# Approximate values from a learned model for materials that may not exist (not simulated directly)

[ML-r²SCAN+rVV10 with HSE06 band edges] Fm-3m PbSe(100) on P63/mmc CuAlO2(10-10): valence offset (film less substrate) = 1.50 eV
[ML-r2SCAN] C₄InLa₅ (space group No. 166): bulk modulus = 65 GPa
[ML-r²SCAN with HSE06's shift] amorphous HfO₂-Nb₂O₅-GeO₂-TiO₂ (molar ratio 46.3:13:24.9:15.8) (remark: a learned potential made the glass; this method failed a lab check): predicted Tauc gap = 4.36 eV
[ML-r²SCAN+rVV10 with HSE06 band edges] P42/mnm Ti2N(111) on P4/nmm Ba2OTe(001) (remark: this method failed a lab check): electron barrier = -0.06 eV
[ML-r²SCAN with HSE06 band edges] Cu₂Sb on AlGaN₂(0001) (remark: this method failed a lab check): electron barrier = 1.58 eV
[ML-DD-RSH-CAM] Y3LaO6 (space group R-3), interstitial Y (remark: further charges may be stable): transition level above valence band (+1/0) = 6.29 eV
[ML-r²SCAN+rVV10] O₄RuZn (space group No. 65): shear modulus = 70 GPa
[ML-r2SCAN] Ag₂BaS₄Sn (space group No. 23) (remark: without LO-TO splitting): top optical phonon = 346 cm⁻¹
[an ML model of the study of adsorption in HSE06 (starting from r²SCAN+rVV10's structures)] AuCo₂PdPt₁₀Zn₆ (space group No. 38), (100)-oriented surface: adsorption energy of O by HSE06 = 1.43 eV
[ML-HSE06] B₃Br₂N₈Sb₃Sr (space group No. 2), (010)-oriented surface, from the bulk band edges: ionization potential = 6.34 eV
[ML-HSE06 + SOC] MgS/In₀.₈₇₅Al₀.₀₆₂₅Ga₀.₀₆₂₅P heterojunction (substrate: GaAs(001)) (remark: this method failed a lab check): electron barrier from the first layer into the second = -0.68 eV
[ML-r2SCAN] AgAl₄ (space group No. 74): energy of formation = 0.04 eV per atom